# Learned estimates of DFT results for possibly hypothetical materials

With ML-r2SCAN meta-GGA, we obtain for triclinic YMn7Cu2Ge6 (space group P1, no. 1) an interband imaginary permittivity ε″ at 5 eV of 10.
Calculations on La4CuGa3 (space group Pmm2) with ML-r2SCAN meta-GGA yield an interband imaginary permittivity ε″ at 5 eV of 7.2.
Calculations on orthorhombic Y3Ge5 (space group Cmcm, no. 63) with ML-r2SCAN meta-GGA yield an interband imaginary permittivity ε″ at 5 eV of 9.
Calculations on tetragonal Ba2CaHf (space group P4mm, no. 99) with ML-r2SCAN meta-GGA yield an interband imaginary permittivity ε″ at 5 eV of 2.5.